Mg0.9375Cd0.0625S/GaP interface, (110) orientation, at the in-plane lattice constant of GaAs by ML-HSE06 with spin–orbit coupling (remark: this method failed a lab check) -> conduction band discontinuity ΔEc (positive if higher in GaP) -0.34 eV
Ag(001) bonded to Ti-terminated TiB2(0001) (aluminium diboride structure) by ML-r2SCAN+rVV10 (remark: this method failed a lab check) -> interfacial work of separation 3.33 J m-2
amorphous Zr69Al27B4 oxide by ML-r2SCAN+rVV10 (remark: a learned potential made the glass) -> E 141 GPa
Ni(111)/ML BiOI contact by ML-r2SCAN+rVV10 with HSE06 band edges (remark: this method failed a lab check) -> n-type Schottky barrier height -0.56 eV
Ca2PtO4(010) slab in Imma by ML-r²SCAN -> ionisation energy 4.02 eV
K2BaTe2(121) slab in Ibam by ML-r2SCAN+rVV10 -> γ_surf 0.30 J m-2
Sm3LaSb5(21-30) slab in P63/mcm by ML-PBEsol -> γ_surf 0.78 J m-2
ScIrGa(101) slab in Pnma by ML-r²SCAN -> electron work function 3.73 eV
Ti2MnNi6O12 in P31m by ML-r²SCAN -> formation energy per atom -1.89 eV/atom
Ba2InGaO5 in Imma, Pd_{Ga}, at the chemical potential limit most favorable to the defect by ML-r2SCAN with HSE06 band edges (remark: further charges may be stable) -> formation energy with the Fermi level at midgap 1.08 eV
BaLa2Sr3 in P4/mmm by ML-r²SCAN -> bulk modulus 14.0 GPa
amorphous Si42Zn32B26 oxide by ML-r2SCAN+rVV10 (remark: a learned potential made the glass) -> mass density 2.98 g/cm³
Ga(010)/ML ZrS2 contact by ML-r2SCAN+rVV10 with HSE06 band edges (remark: this method failed a lab check) -> n-type Schottky barrier height 0.37 eV
Zn9Cd3As4Os2Se14 in P-1 by ML-r²SCAN -> lattice contribution to the thermal conductivity at room temperature (directional average, single isotope per element, r2SCAN + BTE) 2.70 W/(m·K)
Au(100) on Cu3VS4(100) by ML-r2SCAN+rVV10 with HSE06 band edges (remark: this method failed a lab check) -> n-type Schottky barrier height 0.88 eV
CaBiFeO5(10-1) slab in P21/c, from the bulk band edges by ML-HSE06 -> ionisation energy 7.26 eV